Machine-learning estimates, not calculations

Cu₂SnTe₃(010)/Al(110) junction by surrogate r2SCAN+rVV10 -> work of separation 1 J/m²
Im-3m Na(110) on P-62m TaN(10-10) by surrogate r2SCAN+rVV10 -> work of separation 1.8 J/m²
I4/mmm Pt2Si(101) on C2/c Bi2Ti4O11(201) by surrogate r2SCAN+rVV10 (remark: this method failed a lab check: work of separation) -> work of separation 0.9 J/m²
SrHg(111)/LaRhO₃(110) junction by surrogate r2SCAN+rVV10 (remark: this method failed a lab check: work of separation) -> work of separation 2.7 J/m²
monoclinic MoO₂(10-1)/Y₂BiO₂(101) junction by surrogate r2SCAN+rVV10 -> work of separation 1.6 J/m²
LuRh₂(100)/ZnSe(100) junction by surrogate r2SCAN+rVV10 (remark: this method failed a lab check: work of separation) -> work of separation 2 J/m²
Fe(110)/AuSn₄(010) junction by surrogate r2SCAN+rVV10 -> work of separation 2.8 J/m²
CuZn(110)/TiAl-terminated Ti₃AlN(111) by surrogate r2SCAN+rVV10 (remark: this method has passed no lab check, and failed one on pairs that react) -> work of separation 3.3 J/m²
Pt₂B(10-10)/Ag(111) junction by surrogate r2SCAN+rVV10 -> work of separation 2.4 J/m²
Nb(110)/Na₂O(110) by surrogate r2SCAN+rVV10 (remark: this method failed a lab check: a work of adhesion's change between two substrates) -> work of separation 1.7 J/m²
SrAu₂O₄(100)/4H SiC(10-10) junction by surrogate r2SCAN+rVV10 -> work of separation 4.3 J/m²
V₂AlC(0001)/CdUO₄(010) junction by surrogate r2SCAN+rVV10 (remark: this method failed a lab check: work of separation) -> work of separation 3 J/m²
Ba(110)/ZrSiO₄(100) by surrogate r2SCAN+rVV10 (remark: this method failed a lab check: a work of adhesion's change between two substrates) -> work of separation 1 J/m²
Na(110)/rutile-structured TiO₂(100) by surrogate r2SCAN+rVV10 (remark: this method failed a lab check: a work of adhesion's change between two substrates) -> work of separation 1.1 J/m²
CeO₂(111)/LaVO₄(010) junction by surrogate r2SCAN+rVV10 -> work of separation 0.8 J/m²
Ti₃Se₄(10-10)/Th(110) junction by surrogate r2SCAN+rVV10 -> work of separation 2.2 J/m²
I4/mmm HfH2(112) on P-6m2 MoP(0001) by surrogate r2SCAN+rVV10 -> work of separation 3.5 J/m²
TbMg(100)/Mg₃Sb₂(0001) junction by surrogate r2SCAN+rVV10 (remark: this method failed a lab check: work of separation) -> work of separation 1.8 J/m²
RuB₂(001)/Pt(100) junction by surrogate r2SCAN+rVV10 -> work of separation 4.7 J/m²
Cd(0001) on ZnGa2O4(001) (spinel structure) by surrogate r2SCAN+rVV10 (remark: this method failed a lab check: a work of adhesion's change between two substrates) -> work of separation 0.9 J/m²
Pm-3m Ti3AlC(110) on P63/mmc Ru2B3(10-10) by surrogate r2SCAN+rVV10 -> work of separation 5.6 J/m²
V₂C(010)/InGaP₂(100) [zincblende (110)] junction by surrogate r2SCAN+rVV10 (remark: this method failed a lab check: work of separation) -> work of separation 2.8 J/m²
ZnO(10-10)/ZnCl₂(010) junction by surrogate r2SCAN+rVV10 -> work of separation 0.9 J/m²
hexagonal YSi₂(10-10)/NaScO₂(10-14) junction by surrogate r2SCAN+rVV10 (remark: this method failed a lab check: work of separation) -> work of separation 0.7 J/m²